At the ML-r²SCAN level, melt-quenched amorphous TeO$_{2}$-Ta$_{2}$O$_{5}$-BaO (24.5 mol% BaO and 22.7 mol% Ta$_{2}$O$_{5}$, balance TeO$_{2}$) (remark: a learned potential made the glass) shows a dielectric constant κ (static) of 18.
According to ML-r2SCAN+rVV10 with HSE06 band edges, a film of Si$_{3}$N$_{4}$(11$\bar{2}$0) [P6$_{3}$/m] on AgGaTe$_{2}$(110) [I$\bar{4}$2d], coincidence cell 2 has a VBM of Si$_{3}$N$_{4}$ relative to AgGaTe$_{2}$ of -2.0 eV.